AgV3Cl8 (R-3m) was studied in ML-r2SCAN+U+rVV10, where its spin polarisation of current equals 100 %.

BaPd2GaSn (P21/m, No. 11) was studied in ML-DFT-r2SCAN, where its width of hyperbolic range equals 0.000 eV.

K2PdO3 (P-3, No. 147) was studied in ML-DFT-r2SCAN, where its birefringence equals 0.659.

Within ML-DFT-r2SCAN, SrPtMgAl (F-43m, No. 216) is found to have a sunlight absorbed by an opaque piece of 35.7 %.

Within ML-DFT-r2SCAN, MnRuRhPd (P4/mmm, No. 123) is found to have a reflectance (450 nm) of 68.1 %.

Ca2Pd3As (Fmmm, No. 69) was studied in ML-DFT-r2SCAN, where its permittivity at 633 nm (ε1) equals -2.6.

Within ML-DFT-r2SCAN, Cu6Sb2As (P-62m, No. 189) is found to have an interband ε2 (1.25 eV) of 25.0.

trigonal CaI2(0001) grown on trigonal TiS2(0001) was studied in ML-r2SCAN+rVV10, where its interface dipole equals -0.24 eV.